Estimates, from a fitted model

Each compound, then its ML-estimated energy gap [electronvolts]
In₀.₀₅Ga₀.₉₅V₄S₈ 0.27
As2Ca2O7 5.12
ZrAg₂Se₁.₉S₀.₁O₆F₂ (Cmce) 3.15
Na₂Bi₂Sb₂O₉ 2.94
Mg₃SbP 0.89
Al0.76Mn0.24N 3.13
BAs0.6N0.4 1.47
In₂CuSe₄ 0.98
CsPbBr₀.₆₈Cl₂.₃₂ 2.80
YTaSe0.1O3.9 (C2/c) 4.23
SrYb₂CuO₅ 2.68
NaAlS₁.₂Se₀.₈ 3.66
LiBr₀.₇Cl₀.₃ 7.58
LaGaFe₂O₆ 2.10
Nd₃InNiS₇ 1.66
C₃SeClO₂ 2.69
SrCsSbS₃ 2.46
In₀.₄₁Ga₀.₅₉As 0.84
Hg4Sb2F3 1.18
Ca0.4Cd1.6ZnWO6 3.41
Cs₂DyGa₂Ag₃Te₇ 1.26
Eu₂MnSi₂Se₆O 2.23
Br3Lu (C2/m) 5.25
InAs₀.₄₂Sb₀.₅₈ 0.11
MgH₂S₀.₇Mo₀.₃O₅ 4.32
K₂HgSnS₄ 2.69
AgBi(PTe₃)₂ 0.70
SbH₄NF₆ 5.23
K₂Pt₀.₉Zn₀.₁I₆ 1.36
AgIn(SeO₃)₂ 3.68
Cd₄Ge₀.₈Si₀.₂S₆Co₀.₀₀₅ 2.55
SrNd₂Mo₅O₁₄ 0.96